Estimated by a model fitted to DFT

surrogate r2SCAN+rVV10 run on spinel cobalt(II,III) oxide (100)/tetragonal zinc germanium arsenide (100) interface finished: work of separation = 2.4 J m⁻²
surrogate r2SCAN+rVV10 run on Cr(110) on K-ended KMgF3(001) (cubic perovskite structure) (remark: this method failed a lab check: a work of adhesion's change between two substrates) finished: work of separation = 0.3 J m⁻²
surrogate r2SCAN+rVV10 run on bcc niobium(110)/hexagonal Ta5N6(0001) interface finished: work of separation = 2.4 J m⁻²
surrogate r2SCAN+rVV10 run on orthorhombic InSbS3(001)/tetragonal tin dioxide (101) interface finished: work of separation = 0.7 J m⁻²
surrogate r2SCAN+rVV10 run on WC-type zirconium monotelluride (10-11)/hexagonal cadmium sulfide (10-10) interface (remark: this method failed a lab check: work of separation) finished: work of separation = 1.5 J m⁻²
surrogate r2SCAN+rVV10 run on rutile ruthenium dioxide (100)/chalcopyrite silver gallium telluride (101) interface (remark: this method failed a lab check: work of separation) finished: work of separation = 1 J m⁻²
surrogate r2SCAN+rVV10 run on kagome CoSn(10-10)/trigonal titanium diselenide (0001) interface finished: work of separation = 1 J m⁻²
surrogate r2SCAN+rVV10 run on Pm-3n Nb3Te(111) on Pm-3m HoRh(111) finished: work of separation = 3.7 J m⁻²
surrogate r2SCAN+rVV10 run on P63/mmc Ta2GaC(0001) on Fm-3m RbI(110) (remark: this method failed a lab check: work of separation) finished: work of separation = 0.5 J m⁻²
surrogate r2SCAN+rVV10 run on rhodium(111)–W-terminated tungsten carbide (0001) interface (remark: this method has passed no lab check, and failed one on pairs that react) finished: work of separation = 5.8 J m⁻²
surrogate r2SCAN+rVV10 run on fcc platinum(110)/cubic barium stannate (100) interface (remark: this method failed a lab check: work of separation) finished: work of separation = 2 J m⁻²
surrogate r2SCAN+rVV10 run on cubic yttrium phosphide (100)/orthorhombic barium metaniobate (001) interface (remark: this method failed a lab check: work of separation) finished: work of separation = 1.2 J m⁻²